Rough figures, taken from calculations and perturbed at random.

With approximate DFT-r2SCAN, the energy of an interstitial in Ge away from the interface, relative to the main interface site for Br as an interstitial at the interface of GaAs on Ge(110) (1.46×10¹⁴ per cm²) (remark: another sort of site lies lower) is 0.29 eV.
For orthorhombic Pt₂Ge₃ (100) on top of hexagonal BaAg₅ (112̄1), we find the approximate r2SCAN+rVV10 ideal work of separation to be about 2.08 J/m².
Approximate DFT-r2SCAN predicts the free energy change per solute atom on segregation from the bulk to grain boundaries for S in Al at 600 K to be about -1.2 eV.
Note on the Al-Al pair (Al_Hf–Al_Hf) in baddeleyite-type HfO₂: E_c − ε(0/-2) with approximate DFT-HSE06 is about 3.33 eV.
The approximate DFT-r2SCAN E(impurity at interface) − E(impurity in bulk Ge) for magnesium occupying the germanium site at the interface of GaAs grown on (110)-oriented germanium (2D concentration of 1.46×10¹⁴ atoms per cm²) is -0.3 eV.
If you need the lowest energy found at a separation of 4.76 Å relative to the nearest-neighbor pair (charge state -4) for the Zn-Zn pair (Zn_Sn–Zn_Sn) in tetragonal rutile SnO₂ (remark: Zn_Sn–Zn_Sn(-4) may not be converged), approximate DFT-r2SCAN gives -0.59 eV.
The approximate DFT-HSE06 functional places the 3D migration barrier for Br migration by the interstitial mechanism in TiO2 (I41/amd, anatase, charge +1) at about 1.01 eV.
[approximate DFT-r2SCAN] The ε(+1/0) − E_v for the Cl-vacancy pair (Cl_S–V_S) in 2H-WS₂ (P6₃/mmc, No. 194) is about 0.45 eV.
